## amorphous Si60Ta20Mg20 oxide
ML-DFT-r2SCAN results
remark: a learned potential made the glass
energy of formation: -2.92 eV atom⁻¹

## amorphous As36Si8Ge4Te23Se29
ML-r2SCAN+D3 results
remark: a learned potential made the glass
energy of formation: -0.02 eV atom⁻¹